Estimated by a model fitted to DFT

Formula; Space group; System; Functional; Remark; (-4/-3) CTL below the CBM [eV]
hexagonal La₂O₃; P-3m1, no. 164; Cl–vacancy defect pair (Clᵢ–V_La); ML-estimated HSE06 hybrid DFT; shallow levels aren't counted; 1.92